{"compound": "Ag9Ge2O8I", "space_group": "#12", "method": "ML-r²SCAN", "elastic tensor component C12 [GPa]": 64}